Surrogate-model predictions for real and hypothetical materials (not calculations).

With ML-DFT-HSE06, we obtain for the (001) surface plane of strontium uranate in Pbcm, orthorhombic (from the bulk band edges) an ionization potential (IP) of 6.00 eV. With ML-r2SCAN with HSE06 band edges, we obtain for the Zr3Ga2–4H-SiC (000-1) interface (remark: this method failed a lab check) an electron Schottky barrier of 1.37 eV.